Calculated results with some random noise added

{"compound": "carbon", "space_group": "#227", "system": "migration of the Cl interstitial, diamond-cubic, q=+1", "method": "approximate r2SCAN", "migration barrier for 3D diffusion [eV]": 0.83}
{"compound": "zinc telluride", "space_group": "#216", "system": "V_Zn-mediated Mg_Zn diffusion, zinc-blende, q=-2", "method": "approximate HSE06", "migration barrier for 3D diffusion [eV]": 1.25}
{"compound": "beryllium monoxide", "space_group": "#186", "system": "migration of the Pt interstitial, wurtzite, q=0", "method": "approximate r2SCAN", "2D migration barrier in the (0 0 1) plane [eV]": 0.99}
{"compound": "ZrSiO4", "space_group": "I41/amd", "system": "Pd migration by the interstitial mechanism, zircon-type, charge +2", "method": "approximate r2SCAN", "ΔEm ([0 0 1] direction) [eV]": 1.19}